Neural-network predictions for possibly hypothetical materials (not simulated directly).

I4/mmm Ba4Sb2O(001) on P42/mnm GeO2(100)
functional: ML-r²SCAN+rVV10
remark: this method failed a lab check
ideal work of separation: 0.8 J m-2

Y2HfScZn2Ga3 (space group R3m)
functional: ML-r2SCAN meta-GGA
plasma frequency: 2.4 eV